Surrogate-model predictions

the Pm$\bar{3}$m NbRh$_{3}$ (100)/Pm$\bar{3}$m AuZn (111) interface was studied in ML-predicted r²SCAN+rVV10, where its work of separation W$_{sep}$ equals 3.75 J m⁻².

the P6/mmm YCu$_{5}$ (11$\bar{2}$1)/F$\bar{4}$3m CdTe (110) interface was studied in ML-predicted r²SCAN+rVV10 (remark: this method failed a lab check: work of separation), where its work of separation W$_{sep}$ equals 1.39 J m⁻².

Within ML-predicted r²SCAN+rVV10, the Pbca ZnAs (100)/R$\bar{3}$m B$_{6}$O (01$\bar{1}$2) interface is found to have a work of separation W$_{sep}$ of 2.22 J m⁻².

Cd(0001) on HfGeO4(112) (scheelite structure) was studied in ML-predicted r²SCAN+rVV10 (remark: this method failed a lab check: a work of adhesion's change between two substrates), where its work of separation W$_{sep}$ equals 0.92 J m⁻².

the Fdd2 Y$_{3}$Ge$_{5}$ (001)/Pm$\bar{3}$m SmRh (110) interface was studied in ML-predicted r²SCAN+rVV10, where its work of separation W$_{sep}$ equals 2.52 J m⁻².

Within ML-predicted r²SCAN+rVV10, the P6$_{3}$/mcm Zr$_{5}$Si$_{3}$ (10$\bar{1}$0)/Fm$\bar{3}$m HoS (100) interface is found to have a work of separation W$_{sep}$ of 2.09 J m⁻².

the P4/mmm TiAl (001)/Pm$\bar{3}$m PrCd (111) interface was studied in ML-predicted r²SCAN+rVV10, where its work of separation W$_{sep}$ equals 2.62 J m⁻².

Within ML-predicted r²SCAN+rVV10, the Fm$\bar{3}$m Ir (110)/Fd$\bar{3}$m NdPt$_{2}$ (110) interface is found to have a work of separation W$_{sep}$ of 4.7 J m⁻².

the Fd$\bar{3}$m ZrW$_{2}$ (100)/Fd$\bar{3}$m Si (111) interface was studied in ML-predicted r²SCAN+rVV10 (remark: this method failed a lab check: work of separation), where its work of separation W$_{sep}$ equals 4.54 J m⁻².

Within ML-predicted r²SCAN+rVV10, the Pbca ZnSb (001)/P$\bar{3}$m1 Mg$_{3}$Nb$_{6}$O$_{11}$ (10$\bar{1}$0) interface is found to have a work of separation W$_{sep}$ of 1.26 J m⁻².

P63/mcm Zr5Ge3(10-10) on P6/mmm YB2(11-20) was studied in ML-predicted r²SCAN+rVV10, where its work of separation W$_{sep}$ equals 3.27 J m⁻².

Within ML-predicted r²SCAN+rVV10, the Pna2$_{1}$ CdP$_{2}$ (100)/P2/c Lu$_{2}$WO$_{6}$ (100) interface is found to have a work of separation W$_{sep}$ of 0.88 J m⁻².

Within ML-predicted r²SCAN+rVV10, P63/mmc Ti3Al(20-21) on P6/mmm VB2(10-12) is found to have a work of separation W$_{sep}$ of 4.84 J m⁻².

Within ML-predicted r²SCAN+rVV10, the P6$_{3}$/mmc Ru (0001)/P4/nmm LaOF (101) interface (remark: this method failed a lab check: work of separation) is found to have a work of separation W$_{sep}$ of 1.16 J m⁻².

Within ML-predicted r²SCAN+rVV10, the P$\bar{6}$m2 ZrTe (10$\bar{1}$0)/Pnma GdGaO$_{3}$ (100) interface (remark: this method failed a lab check: work of separation) is found to have a work of separation W$_{sep}$ of 0.44 J m⁻².

the P$\bar{6}$m2 MoP (10$\bar{1}$1)/Fm$\bar{3}$m ThGe (100) interface was studied in ML-predicted r²SCAN+rVV10, where its work of separation W$_{sep}$ equals 3.17 J m⁻².